Estimates from a network trained on simulations for possibly hypothetical materials (not first-principles results):

## orthorhombic Ca₂AgIn₃ intermetallic (Pmm2, no. 25), (100) facet
ML-r2SCAN meta-GGA results
surface energy: 0.79 J/m2

## Ga3Ni13Ru (P4/nmm)
ML-r2SCAN meta-GGA results
bulk modulus: 211 GPa

## tetragonal V₅Tc₄Ni intermetallic (P4/mmm, no. 123)
ML-r2SCAN meta-GGA results
formation energy: -0.32 eV/atom

## glassy Ti₀.₅₄Si₀.₂₃B₀.₁₆P₀.₀₇O₁.₉₆
ML-r2SCAN+rVV10 results
remark: a learned potential made the glass
formation energy: -3.01 eV/atom

## orthorhombic chlorine trifluoride (Pnma, no. 62)
ML-r2SCAN+rVV10 results
electron effective mass: 3.4 m_e

## orthorhombic Ti₃Co₅Re₉Ge₁₂Os₁₅ (Imm2, no. 44)
ML-r2SCAN meta-GGA results
bulk modulus: 276 GPa

## Li(110) on HfSiO4(101) (zircon structure)
ML-r2SCAN+rVV10 with HSE06 band edges results
electron barrier: 2.09 eV

## glassy C₀.₅₉Si₀.₂₆H₀.₁O₀.₀₅ (mass density 2.348 g cm⁻³)
ML-r2SCAN+rVV10 results
remark: a learned potential made the glass
formation energy: 0.15 eV/atom

## melt-quenched amorphous BYNbO<sub>x</sub>N<sub>y</sub> (B:Y:Nb = 76:13:11, O:N = 59:41)
ML-r2SCAN+rVV10 results
remark: a learned potential made the glass
density: 3.12 g/cm³

## orthorhombic Cs₉Na₂CuS₁₂ (cesium sodium copper sulfide) (Immm, no. 71)
ML-r2SCAN meta-GGA results
shear modulus: 6.8 GPa

## Fe on ZnSe(110)
ML-r2SCAN meta-GGA results
interface energy: 3.56 J/m²

## Ba2Gd2Sn4O13 (C2/c)
ML-r2SCAN meta-GGA results
hole mass: 5.0 m_e